crystal & space group & case & functional & γ_surf [J/m2] \\
\hline
CuTiMg21Lu3O38 & I-4m2, no. 119 & (103) surface plane & ML-r2SCAN meta-GGA & 1.35 \\
Na2AgAsS4 & I-42m, no. 121 & (101) surface plane & ML-r2SCAN meta-GGA & 0.28 \\
Fe5Li & Cmmm, no. 65 & (331) surface plane & ML-r2SCAN meta-GGA & 1.92 \\
CoVFe & Amm2, no. 38 & (111) surface plane & ML-r2SCAN meta-GGA & 2.65 \\